monoclinic LuPd₂Si (C2/m, monoclinic) by ML-DFT (r2SCAN) => Fermi velocity vF (rms) 3.93 ×10⁵ m/s
junction between GaAs and Al₀.₂₅Ga₀.₇₅As grown on InAs(110) by ML-HSE06 + SOC => predicted Eg(GaAs) 0.221 eV